Estimates, from a fitted model

Each compound, then its ML-estimated thermal conductivity k [W/(cm K)]
AlBr: 0.0238